Machine-learning estimates, not calculations

| compound | theory | remark | result |
|---|---|---|---|
| Fm-3m Pt(111) on Pm-3m LiTl(100) | ML-predicted r²SCAN+rVV10 | - | work of separation (WoS) 3.04 J/m^2 |
| LaYO3(100) covered by Cr(110) | ML-predicted r²SCAN+rVV10 | this method failed a lab check: work of separation | work of separation (WoS) 1.99 J/m^2 |
| MgTiO3(0001) covered by InTe(110) | ML-predicted r²SCAN+rVV10 | this method failed a lab check: work of separation | work of separation (WoS) 0.69 J/m^2 |
| ZrPtGe(001) covered by Mo3Si(100) | ML-predicted r²SCAN+rVV10 | - | work of separation (WoS) 3.78 J/m^2 |
| trigonal GeO2(01-11) covered by Ti2AlN(0001) | ML-predicted r²SCAN+rVV10 | this method failed a lab check: work of separation | work of separation (WoS) 4.9 J/m^2 |
| Cu2HgSiTe4(001) covered by ZnIn2Te4(100) | ML-predicted r²SCAN+rVV10 | - | work of separation (WoS) 0.49 J/m^2 |
| Fm-3m Rh(100) on C2/c BiO2(100) | ML-predicted r²SCAN+rVV10 | this method failed a lab check: work of separation | work of separation (WoS) 2.11 J/m^2 |
| P63/mmc Ta2GaC(0001) on Pm-3m TmMg(100) | ML-predicted r²SCAN+rVV10 | - | work of separation (WoS) 3.37 J/m^2 |
| MoB2(10−14) (rhombohedral MoB2 structure) with a Li(110) overlayer | ML-predicted r²SCAN+rVV10 | this method has passed no lab check, and failed one on pairs that react | interfacial cleavage energy 2.47 J/m^2 |
| Li(100) covered by TiN(100) | ML-predicted r²SCAN+rVV10 | - | work of separation (WoS) 1.46 J/m^2 |
| CuS2(110) covered by TiAl(001) | ML-predicted r²SCAN+rVV10 | - | work of separation (WoS) 5.49 J/m^2 |
| cubic CdS(100) covered by Cu2SnTe3(010) | ML-predicted r²SCAN+rVV10 | this method failed a lab check: work of separation | work of separation (WoS) 0.73 J/m^2 |
| Ni(100) covered by YPt3(110) | ML-predicted r²SCAN+rVV10 | - | work of separation (WoS) 4.03 J/m^2 |
| CuTe(001) covered by TiGa3(001) | ML-predicted r²SCAN+rVV10 | - | work of separation (WoS) 1.06 J/m^2 |
| BAs(100) covered by TmN(100) | ML-predicted r²SCAN+rVV10 | - | work of separation (WoS) 2.51 J/m^2 |
| Fm-3m TiN(100) on Pm-3n V3Sb(100) | ML-predicted r²SCAN+rVV10 | - | work of separation (WoS) 2.82 J/m^2 |
| SnO2(110) covered by PtSe2(0001) | ML-predicted r²SCAN+rVV10 | this method failed a lab check: work of separation | work of separation (WoS) 0.42 J/m^2 |
| SrPd2(100) covered by RuAl(100) | ML-predicted r²SCAN+rVV10 | - | work of separation (WoS) 2.95 J/m^2 |
| HfRu(100) covered by YGe3(010) | ML-predicted r²SCAN+rVV10 | - | work of separation (WoS) 4.41 J/m^2 |
| NbSb2(10-1) covered by Bi2Ru2O7(111) | ML-predicted r²SCAN+rVV10 | - | work of separation (WoS) 1.31 J/m^2 |
| tetragonal BaTiO3(210) covered by cubic GeTe(110) | ML-predicted r²SCAN+rVV10 | - | work of separation (WoS) 0.79 J/m^2 |
| BaO(001) (rock salt structure) with a Ti(0001) overlayer | ML-predicted r²SCAN+rVV10 | this method failed a lab check: a work of adhesion's change between two substrates | interfacial cleavage energy 1.63 J/m^2 |
| MnBi(10-10) covered by Ni3Se2(10-11) | ML-predicted r²SCAN+rVV10 | - | work of separation (WoS) 0.86 J/m^2 |
| I4/m Nb5Te4(100) on I4/mmm NbGa3(101) | ML-predicted r²SCAN+rVV10 | - | work of separation (WoS) 1.08 J/m^2 |